ML-DFT-r2SCAN predicts that Ge and Ni on each other's sites in YNi2Ge2 (yttrium nickel germanide) in No. 139 (charge: 0) has an energy to exchange two nearby atoms of 1.92 eV.

ML-r²SCAN+rVV10 predicts that C2/c Pd5B2(11-1)/Fm-3m CeO2(110) (remark: this method failed a lab check) has a work of separation of 1.74 J/m².